Estimated by a model fitted to DFT

ScAlN₂(010) (Pmc2₁) [wurtzite (10-10)]/CaF₂(111) (Fm3̄m) interface
functional: surrogate r2SCAN+rVV10
work of interfacial separation: 1.03 J m⁻²

Co₂MnGe(111) (Fm3̄m)/Cu(111) (Fm3̄m) interface
functional: surrogate r2SCAN+rVV10
work of interfacial separation: 3.65 J m⁻²